Ba2Cu2CoGaO7 (space group Ima2) by ML-r2SCAN+U → electron density of states mass 6 m_e
KLaPo2 (space group R-3m) by ML-r2SCAN+rVV10 → electron density of states mass 1.6 m_e